# Estimates from a network trained on simulations for real and hypothetical materials (not first-principles results)

When the (001) face of Fe₂Ga₄SSn [P4/nmm] is calculated with ML-r²SCAN, the work function φ is 4.68 eV. We ran ML-DFT-LDA on the (0001) surface of Hf10S7 [P-3m1] and found that its work function φ is 4.69 eV. We ran ML-r²SCAN on the (120) face of AlLa₂Ru₂ [P4₂/m] and found that its work function φ is 3.03 eV. We ran ML-r²SCAN on the (100) face of AgRhTa [P4/nmm] and found that its work function φ is 4.02 eV.